Estimated by a model fitted to DFT

## alpha-quartz SiO2 [P3221], Ca at a site normally held by Si as a nearest neighbour of C occupying one Si site
surrogate HSE06 results
remark: shallow levels aren't counted
+1/0 level, VBM-referenced: 1.32 eV

## wurtzite GaN [P63mc], B on Ga's site next to interstitial Cl
surrogate HSE06 results
fixed-charge binding energy (q = +1): 1.25 eV

## InGaZnO4 [P2/m], F on O's site next to S on O's site, an ordered alloy
surrogate HSE06 results
remark: shallow levels aren't counted
+3/+1 level relative to the VBM: 0.78 eV

## β-Ga2O3 [C2/m], Sn occupying one Ga site next to a single Ga interstitial
ML-HSE06 results
stabilization energy of the pair in Sn_Ga(+1) + Ga_i(+1) → Sn_Ga–Ga_i(+2): -0.23 eV

## zinc-blende InP, complex of substitutional arsenic on the indium sublattice and lithium replacing an indium atom
ML-predicted HSE06 results
binding energy for As_In(+1) + Li_In(-2) → As_In–Li_In(-1): 0.7 eV

## 4H-SiC, single Sn atom replacing C paired with P at a site normally held by Si at nearest-neighbour distance
surrogate HSE06 results
binding energy (positive if they attract) (P_Si(+1) + Sn_C(+1) → P_Si–Sn_C(+2)): 0.05 eV

## Cu2O [Pn-3m], I migration by the interstitial mechanism, cuprite, charge +3
surrogate r2SCAN results
diffusion barrier: 0.73 eV

## zinc-blende GaAs, Ti_Ga-V_As complex
ML-HSE06 results
fixed-charge binding energy (q = +2): 0.14 eV

## cubic Sc2O3, complex of a Be atom occupying a Sc site and a Zr_Sc substitution
ML-estimated HSE06 results
pair binding energy at total charge +2: 0.02 eV

## zinc-blende SiGe [F-43m], nearest-neighbour configuration of As occupying one Ge site and a single As atom replacing Si, an ordered alloy
surrogate HSE06 results
remark: shallow levels aren't counted
ε(+2/+1) referenced to the valence band edge: 0.52 eV

## monoclinic HfO2, nearest-neighbour pair of one Na atom in an interstitial position and the S-on-O substitution
ML-HSE06 results
remark: shallow levels aren't counted
(+3/+1) level measured from the valence band maximum: 1.84 eV

## HfZrO4 [Pc], Ga on Zr's site next to Ta on Hf's site, an ordered alloy
ML-predicted HSE06 results
remark: shallow levels aren't counted
charge transition level (+2/+1) below the conduction band minimum: 5.15 eV